Surrogate-model predictions

| Formula | Symmetry | Case | Functional | Remark | Result |
|---|---|---|---|---|---|
| HfO2 | Pca21 | Sc on Hf's site next to Si on Hf's site | estimated DFT-HSE06 | shallow levels aren't counted | transition level above valence band (-2/-3) 5.23 eV |
| aluminum nitride | - | Ge_{Al}-La_{Al} | surrogate DFT-HSE06 | shallow levels aren't counted | transition level above valence band (+2/+1) 0.14 eV |